{"formula": "orthorhombic AgHg₃Sc₅Y₆", "sg": "No. 59", "xc": "ML-r²SCAN", "room-temperature resistivity [μΩ·cm]": 136}
{"formula": "YRh2Ge2", "sg": "I4/mmm", "xc": "ML-r²SCAN", "room-temperature resistivity [μΩ·cm]": 24}
{"formula": "F2TaAl2", "sg": "P4/mbm", "xc": "ML-r²SCAN", "room-temperature resistivity [μΩ·cm]": 36}
{"formula": "tetragonal CaIn₂IrRu₂", "sg": "No. 123", "xc": "ML-r²SCAN", "room-temperature resistivity [μΩ·cm]": 32}
{"formula": "tetragonal AlGaLi₄Mg₂", "sg": "No. 115", "xc": "ML-r²SCAN", "room-temperature resistivity [μΩ·cm]": 9}
{"formula": "cubic B₆Co₃Ni₂₀", "sg": "No. 225", "xc": "ML-GGA-PBEsol", "room-temperature resistivity [μΩ·cm]": 24}
{"formula": "tetragonal Ag₄MgZn₄", "sg": "No. 139", "xc": "ML-r²SCAN", "room-temperature resistivity [μΩ·cm]": 6}
{"formula": "hexagonal N₃Ni₃SbTa₁₂Zr", "sg": "No. 174", "xc": "ML-r²SCAN", "room-temperature resistivity [μΩ·cm]": 101}
{"formula": "orthorhombic Ag₂Au₇Ni₄Y₂Zn₆", "sg": "No. 25", "xc": "ML-GGA-PBEsol", "room-temperature resistivity [μΩ·cm]": 18}
{"formula": "monoclinic Mo₃N₂", "sg": "No. 12", "xc": "ML-r²SCAN", "room-temperature resistivity [μΩ·cm]": 50}
{"formula": "rhombohedral Co₄LaOs₄Pb", "sg": "No. 166", "xc": "ML-r²SCAN", "room-temperature resistivity [μΩ·cm]": 95}
{"formula": "orthorhombic NiSi₂Y", "sg": "No. 63", "xc": "ML-r²SCAN", "room-temperature resistivity [μΩ·cm]": 18}
{"formula": "Y5Si3", "sg": "P4/nmm", "xc": "ML-r²SCAN", "room-temperature resistivity [μΩ·cm]": 108}
{"formula": "BaWRe2C6", "sg": "Amm2", "xc": "ML-r²SCAN", "room-temperature resistivity [μΩ·cm]": 80}
{"formula": "tetragonal AuB", "sg": "No. 141", "xc": "ML-r²SCAN", "room-temperature resistivity [μΩ·cm]": 15}
{"formula": "cubic As₄NiRh", "sg": "No. 205", "xc": "ML-r²SCAN", "room-temperature resistivity [μΩ·cm]": 48}